Estimates, from a fitted model

For each compound: ML-estimated longitudinal sound velocity [km s⁻¹]; ML-estimated formation energy [eV/atom]; ML-estimated Debye temperature [kelvins]; ML-estimated linear thermal expansion coefficient [10⁻⁶/K]; ML-estimated bulk modulus K [GPa]
Na2O2Sr = 5.8 -2.15 462 20 66
Cs3PbCl5 [Pnma] = 2.31 -1.91 124 37 12.0
BOPTi3 = 8.5 -1.74 668 9 201
BrCl8CsCuGa2 = 2.66 -1.41 153 24 12.7
CoKTe2 = 3.39 -0.55 203 21 35.0
F2 = 2.49 -0.22 157 44 4.01
Cs3I7Sr2 = 2.25 -1.89 109 37 12.2
AlC2Hf3 = 5.6 -0.90 454 7.6 170
K0.92Cs0.08 = 2.24 -0.02 80.4 63 3.12
O4Y2Zn = 6.4 -3.32 463 8 136
In2K3P3 = 3.74 -0.49 224 24 27.4
Nb1.2Ta1.8O4 = 5.9 -2.51 431 5.4 200
Fe0.9Ru0.1 = 5.7 0.01 438 11 164
CuPdSb = 4.14 -0.32 243 16 116
Hf2AlSbPt2 = 4.41 -1.09 288 7.0 153
Zr1.12Ir0.392Sb0.9Au0.588 = 4.29 -0.79 236 10 132